Surrogate-model predictions

A complex of F at the C position and a C self-interstitial in 4H-CSi was studied in ML-estimated HSE06 (remark: shallow levels aren't counted), where its charge-state transition level (2+/+) referenced to the VBM equals 0.13 eV.
A complex of Sr at the Hf position and a Fe interstitial defect in o-HfO<sub>2</sub> (Pca2<sub>1</sub>) was studied in surrogate HSE06 (remark: shallow levels aren't counted), where its charge-state transition level (+/0) referenced to the VBM equals 2.33 eV.
A complex of Ge at the Al position and Mn at the Al position in alpha-Al<sub>2</sub>O<sub>3</sub> was studied in estimated HSE06, where its E<sub>bind</sub> for Ge<sub>Al</sub><sup>-</sup> + Mn<sub>Al</sub><sup>2-</sup> → (Ge<sub>Al</sub>–Mn<sub>Al</sub>)<sup>3-</sup> (> 0 is attractive) equals -0.33 eV.